crystal; symmetry; functional; remark; result
ordered Ba0.5Sr3.5Sn0.125Ge0.875N4; Pm; ML-r2SCAN; -; effective mass of electrons 0.39 mₑ
film of tetragonal zirconia(100) on bismuth selenide (0001), fit 2; -; ML-r2SCAN+rVV10; this method failed a lab check; work of separation 0.41 J/m2
Mg2Na2O3; P21/c; ML-r2SCAN; -; effective mass of electrons 0.40 mₑ
Ga0.75In0.25As/AlSb0.1875As0.8125, coherently strained to (001)-oriented Si; -; ML-HSE06+SOC; this method failed a lab check; ΔEc (AlAs0.8125Sb0.1875 relative to In0.25Ga0.75As) -0.02 eV